| Crystal | Symmetry | Case | Theory | Remark | Result |
|---|---|---|---|---|---|
| In₃AgMg₁₂ | P4/mmm, No. 123 | - | ML-r2SCAN, quasi-harmonic to first order | - | mean linear thermal expansion at 300 K by r2SCAN 20.3 10⁻⁶/K |
| lithium hexafluoroantimonate(V) (LiSbF₆) | R3̄, No. 148 | Si-on-Sb substitution | ML-HSE06 | further charges may be stable | transition level above valence band (+1/0) 1.78 eV |
| glassy Si₀.₅₆La₀.₃₅Zn₀.₀₉O₁.₇₄ | - | - | ML-r2SCAN+rVV10 | a learned potential made the glass | Young's modulus 75 GPa |
| C4Se2I9F3 | P21/c | (11-1) surface | ML-r2SCAN+rVV10 | - | surface energy 0.15 J/m2 |
| HfTh₂O₆ | P3̄m1, No. 164 | - | ML-r2SCANh | - | electronic permittivity 4.46 |
| PtK₂ICl₃ | Amm2, No. 38 | - | ML-r2SCAN+rVV10 | - | mean electron mass 0.70 m_e |
| film of Fm3̄m Au(111) on C2/c Pd₅B₂(100) | - | - | ML-r2SCAN+rVV10 | this method failed a lab check | work of separation 2.71 J/m² |
| Y2Al5Ga5Ni2 | P4/mmm | (112) surface | ML-RPBE | - | adsorption energy of OOH by RPBE 2.48 eV |
| film of P6̄m2 ZrTe(101̄1) on Fm3̄m Mg₂Ge(110) | - | - | ML-r2SCAN+rVV10 | this method failed a lab check | work of separation 1.61 J/m² |
| SnMgP₂ | Pna2₁, No. 33 | at 300 K | ML-r²SCAN | - | isotopically pure lattice thermal conductivity 18.2 W/(m K) |
| film of Im3̄m W(110) on P4mm PbTiO₃(210) | - | - | ML-r2SCAN+rVV10 | this method failed a lab check | work of separation 2.19 J/m² |
| IrW₃Sn₄(0 0 1) surface | Pmmm, No. 47 | - | ML-r²SCAN | - | surface energy 0.52 J/m2 |
| glassy germanium yttrium oxynitride (Y/(Ge+Y) = 0.19, N/(N+O) = 0.3) | - | - | ML-r²SCAN | a learned potential made the glass | estimated gap with tail states 2.86 eV |
| film of Fm3̄m Fe₃Al(111) on R3̄m Ba₂NF(101̄4) | - | - | ML-r2SCAN+rVV10 | this method failed a lab check | work of separation 1.95 J/m² |
| VRbSb2O6 | P-3m1 | (01-12) surface | ML-r²SCAN | - | surface energy 0.19 J/m2 |
| Zn2HfPd2 | Cmmm | - | ML-r²SCAN | - | estimated band gap 0.00 eV |